Learned estimates of DFT results for real and hypothetical materials (not first-principles results).

an amorphous SiO2–HfO2 dielectric stack incorporating a layer of Ag–Y–O with cation fractions of 50% Ag and 50% Y was studied in ML-r²SCAN (remark: a learned potential made the glass; this method failed a lab check; the HfO2 is largely crystalline), where its threshold shift equals -0.855 V.